Approximate values: calculated results with some random noise added.

Here the conduction band step from TbN to Sr2NBr for a film of Sr2NBr(0001) on TbN(100) (remark: 4f levels left out) is given by approximate r2SCAN+rVV10 with HSE06 band edges as 0.60 eV.
For the conduction band step from MoTe2 to Mg2SiO4 of a film of Mg2SiO4(100) on hexagonal MoTe2(0001), approximate r2SCAN+rVV10 with HSE06 band edges yields about 4.1 eV.
Using approximate r2SCAN+rVV10 with HSE06 band edges, we find that the conduction band step from MgF2 to BP for a film of BP(110) on MgF2(110) is about -1.78 eV.
If approximate r2SCAN+rVV10 with HSE06 band edges is used for a film of MgO(100) on HgCdTe2(001) [zincblende (100)], the resulting conduction band step from HgCdTe2 to MgO is 5.46 eV.
With the approximate r2SCAN+rVV10 with HSE06 band edges functional, the conduction band step from GaP to CuGaS2 for a film of CuGaS2(110) on GaP(110) works out to -0.40 eV.
Property: conduction band step from Ge to CaAl4O7; system: a film of CaAl4O7(110) on Ge(111); approximate r2SCAN+rVV10 with HSE06 band edges value: 0.90 eV.
